Estimates for ideal, clean interfaces

P-4m2 HgCdTe2(100) [zincblende (110)] on R-3m CaCN2(01-12) by ML-r2SCAN+rVV10 → work of separation W_sep 0.33 J m⁻²
YB4(001) grown on MoC(10-10) by ML-r2SCAN+rVV10 → work of separation W_sep 3.33 J m⁻²
Fm-3m Pb(111) on P4/mbm YB4(100) by ML-r2SCAN+rVV10 → work of separation W_sep 1.75 J m⁻²
cubic C(110) grown on CaWO4(001) by ML-r2SCAN+rVV10 → work of separation W_sep 1.44 J m⁻²